Machine-learning estimates, not calculations

{"formula": "4H-SiC", "case": "Pt–Sn complex (PtSi–SnC)", "xc": "ML-HSE", "binding energy (positive if they attract) (Pt_Si(-3) + Sn_C(0) → Pt_Si–Sn_C(-3)) [eV]": 0.84}
{"formula": "baddeleyite-type HfO2", "case": "Si–O complex (Si_O–O_i)", "xc": "ML-HSE", "binding energy (positive if they attract) (Fermi level at the host's own trapped hole's level) [eV]": 0.53}
{"formula": "alpha-Al2O3", "sg": "R-3c", "case": "La–Cu complex (La_Al–Cu_i)", "xc": "surrogate HSE", "binding energy (positive if they attract) (La_Al(0) + Cu_i(+1) → La_Al–Cu_i(+1)) [eV]": 0.31}
{"formula": "zinc-blende GaAs", "sg": "F-43m", "case": "interstitial Fe next to interstitial O", "xc": "surrogate HSE", "binding energy (positive if they attract) (between neutral defects) [eV]": 0.31}
{"formula": "α-quartz SiO2", "sg": "P3221", "case": "Al–Li complex (Al_Si–Li_i)", "xc": "estimated HSE", "binding energy (positive if they attract) (Al_Si(0) + Li_i(+1) → Al_Si–Li_i(+1)) [eV]": 0.27}
{"formula": "GaN", "case": "Ge–Ta complex (GeGa–TaGa)", "xc": "surrogate HSE", "binding energy (positive if they attract) (Ge_Ga(+1) + Ta_Ga(0) → Ge_Ga–Ta_Ga(+1)) [eV]": 0.08}